Machine-learning estimates, not calculations

Compound & System & Theory & Diffusion barrier [eV] \\
\hline
rock-salt MgO & Fe_Mg bound to a nearest-neighbour Mg vacancy [0] & ML-r2SCAN & 2.82 \\